Estimates, from a fitted model

Columns: ML-estimated band gap [eV]; ML-estimated energy of formation [eV/atom]; ML-estimated compression modulus [gigapascals]; ML-estimated shear modulus [GPa]
Sr0.9172Cd0.0798Se | 3.52 -2.20 46.7 27.6
Rb₀.₀₃K₀.₉₇BiSe₂ | 0.98 -0.78 36.2 19.6
AgGe(PSe3)2 | 1.72 -0.21 31.6 15.0
AlCl₃O₉ | 7.41 -0.54 22.2 15.6
In0.05Al0.95Sb | 1.64 -0.24 56 30.0
BaCl₆K₄ | 7.61 -2.45 19.1 9.7
Na11SnSi2P7 | 1.73 -0.54 31.6 17.2
MoS₁.₈₈Se₀.₁₂ | 1.82 -0.97 56 40.3
monoclinic PbS₂Sr (P2₁/c) | 1.94 -1.45 49.4 28.3
rhombohedral Cu₀.₁₃₈Li₀.₀₁₂Bi₂Se₃ (R3̄m) | 0.59 -0.32 40.7 18.1
BaGaOP | 2.02 -1.76 67 38.5
Ga₃HoS₆ | 2.76 -1.30 54 26.5
Ba₂O₁₈S₅V₃ | 2.30 -2.11 40.5 24.4
PbI4 | 1.64 -0.32 10.8 5.6
hexagonal Mg₀.₈₈Cu₀.₁₂O (P6₃mc) | 3.19 -2.82 153 103
orthorhombic Eu₃FH₄MnN₃Se (Pbcn) | 1.68 -1.32 55 29.1
Se₀.₉₇S₀.₀₃ | 1.92 0.03 14.4 9.3
Cs3Bi1.1Sb0.9Br9 | 2.39 -1.32 13.9 7.3
CdTe3 (P-421m) | 0.82 -0.21 26.1 13.7
Pr₁.₄Gd₀.₆O₃ | 4.45 -3.74 133 54
BeAg₂Ge₀.₆₄Si₀.₃₆Se₄ | 2.10 -0.42 58 20.0
Nb2Tl3AsS0.6Se10.4 | 1.19 -0.49 25.5 11.4
orthorhombic BiCo₂EuO₆ (Pnma) | 1.03 -1.84 159 69
monoclinic As₂MgO₆ (C2/m) | 4.97 -1.88 132 81
K₆Ta₀.₄Nb₃.₆S₂₅ | 1.95 -0.91 19.3 11.2
rhodium tribromide (RhBr₃) | 1.50 -0.59 23.5 13.4
LiBr₀.₁₈Cl₀.₈₂ | 8.33 -2.07 32.4 19.8
InSb₀.₁₆As₀.₈₄ | 0.24 -0.26 57 27.3
Cu₀.₃₃Ag₀.₆₇InTe₂ | 0.92 -0.30 37.3 16.0
Li₃Rb₄S₁₈Si₅Y₃ | 3.56 -1.52 28.9 17.4
Ni2Sn0.02Si0.98O4 (Pnma) | 4.56 -2.07 168 81
Al₀.₁In₀.₉As | 0.62 -0.32 61 29.5